A fitted model's guesses for known or invented materials

Ag₂ZnGeS₄ (I4̄2m), (001) surface plane, from the bulk band edges
functional: ML-r²SCAN
E_vac − E_VBM: 5.0 eV

lead(001) bonded to palladium silicide (112̄1)
functional: ML-r²SCAN+rVV10
remark: this method failed a lab check
interfacial work of separation: 1.5 J m-2

Sc₂TiTa₂S (P4/nmm)
functional: ML-r²SCAN+rVV10
shear modulus G: 55 GPa

KBr (Pm-3m)
functional: ML-PBEsol
shear modulus G: 11 GPa

sulfur in hexagonal close-packed cobalt at 750 K
functional: ML-r²SCAN
segregation free energy at grain boundaries (ΔF_seg): -0.9 eV

LaCeGa₂Ag₄Ge₂ (I4mm)
functional: ML-r²SCAN
shear modulus G: 41 GPa

melt-quenched amorphous Sr–Si–Sc–O–N (22.8 at.% Sr, 17 at.% Si, 4.9 at.% Sc, 37.6 at.% O and 17.7 at.% N)
functional: ML-r²SCAN
remark: a learned potential made the glass
formation energy per atom (ΔE_f): -2.5 eV/atom

Y₄Rh₂O₉ (Pbcn)
functional: ML-r²SCAN
remark: without LO-TO splitting
highest Γ-point phonon frequency: 681 1/cm